trigonal Ga₄Sb₃Se₄ (#149)
functional: ML-r2SCAN+rVV10
isotopically pure average lattice thermal conductivity at 300 K (r2SCAN, BTE): 5.2 W m-1 K-1

tetragonal Zr₃Bi₂AuF₁₈ (#98)
functional: ML-r2SCAN
remark: without LO-TO splitting
top zone-centre optical mode: 590 1/cm

Cr5Ge3C (P63/mcm)
functional: ML-r2SCAN
bulk modulus K: 119 GPa

F-43m BeS (110)/I4₁/amd TaBO₄ (110) heterointerface, lattice match 2
functional: ML-r2SCAN+rVV10 with HSE06 band edges
E_v(BeS) - E_v(TaBO₄): 2.65 eV

monoclinic Rb₂PdI₂Cl₄ (#12)
functional: ML-HSE06
predicted energy gap: 1.21 eV

tetragonal Ta₃₉Mn₂AlSi₂W₉ (#127)
functional: ML-r2SCAN
modulus of rigidity (G): 86 GPa

orthorhombic Ga₅P₃Se₃ (#25), at T = 300 K
functional: ML-r2SCAN
monoisotopic lattice thermal conductivity: 12.8 W m-1 K-1

rhombohedral Zr₄BeSn₃N₂ (#160)
functional: ML-r2SCAN
resistivity ρ at 300 K: 23.3 uOhm cm